* Li2Mg9PbNi4Si8O32 [P1]: ML-r2SCAN meta-GGA predicted electronic band gap 1.77 eV
* Al2InP3 [Cc, no. 9], Mg substitutional on In: ML-r2SCAN with HSE06 band edges (remark: further charges may be stable) (0/-) acceptor level above the valence band 0.08 eV
* Y in the Pt matrix (T = 550 K): ML-r2SCAN meta-GGA free energy of solute segregation to grain boundaries -0.73 eV
* Zr23.6Al6.7Hf4.9Si2.2O44.4N18.1 glass: ML-r2SCAN+rVV10 (remark: a learned potential made the glass) formation energy per atom -2.94 eV atom⁻¹